# Machine-learning estimates for real and hypothetical materials

a-Si0.56Y0.26Al0.18O1.78 by ML-r2SCAN (remark: a learned potential made the glass) -> energy of formation -3.18 eV per atom
a-Sc0.06Sb0.07Te0.72S0.15 by ML-r²SCAN+D3 (remark: a learned potential made the glass) -> energy of formation -0.04 eV per atom
amorphous As27S73 by ML-r²SCAN+D3 (remark: a learned potential made the glass) -> energy of formation 0.00 eV per atom
amorphous Se71Ti29 oxide by ML-r2SCAN (remark: a learned potential made the glass) -> energy of formation -1.84 eV per atom